Estimates from a network trained on simulations for materials that may not exist (not first-principles results)

At the ML-r²SCAN+U level, the zirconium niobium chloride ZrNbCl6 (P-1, no. 2) shows a CBM effective mass of 4.8 m₀.
According to ML-r²SCAN+rVV10, C10H8INiBr3O2 (P-1, no. 2) has a CBM effective mass of 10.3 m₀.
At the ML-r²SCAN level, the francium thallium ruthenium fluoride Fr2TlRuF6 (Fm-3m, no. 225) shows a CBM effective mass of 25.9 m₀.
At the ML-r²SCAN+rVV10 level, C10H14N2O5 (P1, no. 1) shows a CBM effective mass of 7.7 m₀.
At the ML-r²SCAN level, the lead tantalum fluoride PbTaF7 (P2_1/m, no. 11) shows a CBM effective mass of 6.0 m₀.
According to ML-r²SCAN+rVV10, Sr2BiGaTe5 (Cmc21) has a CBM effective mass of 0.219 m₀.
According to ML-r²SCAN+rVV10, CuSi2Se2O6F6 (P-1, no. 2) has a CBM effective mass of 35 m₀.
At the ML-r²SCAN+rVV10 level, C4H4N6S2 (C2/c) shows a CBM effective mass of 4.9 m₀.
At the ML-r²SCAN level, AcGaO3 (Pnma) shows a CBM effective mass of 0.36 m₀.
At the ML-r²SCAN+rVV10 level, Fr8Na4Am3BiBr24 (P-1) shows a CBM effective mass of 17.0 m₀.
According to ML-r²SCAN, the calcium zinc oxide CaZn2O3 (Amm2, no. 38) has a CBM effective mass of 0.32 m₀.
At the ML-r²SCAN, without spin-orbit coupling, over all directions level, Mg3Al8Si3P14 (Pm, no. 6) shows a CBM effective mass of 0.49 m₀.
According to ML-r²SCAN+U, the bismuth gold oxide BiAuO3 (Pnma, no. 62) has a CBM effective mass of 1.21 m₀.
At the ML-r²SCAN+rVV10 level, CH6BeCl3P (P-1, no. 2) shows a CBM effective mass of 1.11 m₀.
According to ML-r²SCAN+U+rVV10, the silver yttrium fluoride AgYF4 (P2/m, no. 10) has a CBM effective mass of 0.64 m₀.
According to ML-r²SCAN+rVV10, the magnesium manganese vanadium oxide Mg30MnVO32 (C2/c, no. 15) has a CBM effective mass of 0.50 m₀.
According to ML-r²SCAN+rVV10, the cesium sodium lithium selenide Cs2NaLiSe2 (P-43m, no. 215) has a CBM effective mass of 0.30 m₀.
According to ML-r²SCAN, without spin-orbit coupling, over all directions, B3Ga5O12 (Ia-3d) has a CBM effective mass of 0.39 m₀.
At the ML-r²SCAN level, the strontium yttrium aluminum oxide Sr6Y2Al4O15 (C2, no. 5) shows a CBM effective mass of 0.46 m₀.
At the ML-r²SCAN+rVV10 level, CsSbBr4 (P2/m) shows a CBM effective mass of 0.61 m₀.
At the ML-r²SCAN+U level, the strontium uranium vanadium oxide SrUVO6 (P-31c, no. 163) shows a CBM effective mass of 10.9 m₀.
At the ML-r²SCAN+rVV10 level, C12H15CuN3O5 (C2/m, no. 12) shows a CBM effective mass of 22.2 m₀.
At the ML-r²SCAN level, the barium uranium oxide BaUO4 (Pbcm, no. 57) shows a CBM effective mass of 23.3 m₀.
At the ML-r²SCAN level, NaErP4O12 (P2_1/c, no. 14) shows a CBM effective mass of 0.53 m₀.
According to ML-r²SCAN+rVV10, Dy6H8CdP10O4 (C2/c, no. 15) has a CBM effective mass of 0.86 m₀.
According to ML-r²SCAN, the calcium barium zirconium sulfide Ca2BaZrS5 (Cmc2_1, no. 36) has a CBM effective mass of 0.63 m₀.
At the ML-r²SCAN level, the cesium chromium oxide Cs2Cr3O10 (P2/c, no. 13) shows a CBM effective mass of 22.6 m₀.
According to ML-r²SCAN+U, NaAgNiF6 (P42nm) has a CBM effective mass of 4.6 m₀.
According to ML-r²SCAN+rVV10, C6H17Cl2N3O5Ni (P-1) has a CBM effective mass of 24.6 m₀.
At the ML-r²SCAN level, Dion–Jacobson CsBa2Nb3O10 shows a CBM effective mass of 0.44 m₀.
According to ML-r²SCAN, Rb2ZnH4 (Pnma) has a CBM effective mass of 0.72 m₀.
According to ML-r²SCAN, the barium zinc uranium oxide Ba2ZnUO6 (P6_3/mcm, no. 193) has a CBM effective mass of 22.8 m₀.